# Estimates from a network trained on simulations for materials that may not exist (not first-principles results)

Task: estimate the ML-r2SCAN+rVV10 shifted to the HSE06 gap result for Al₂Te₂S [Imm2].
Answer: Abbe number 11.4

Q: What does ML-r2SCAN+rVV10 shifted to the HSE06 gap give for C₁₅H₁₂MoN₂O₆ [P-1]?
A: The Abbe number is 10.1.